Within ML-DFT-r2SCAN, sodium in gold at 500 K is found to have a grain boundary segregation free energy of -0.25 eV.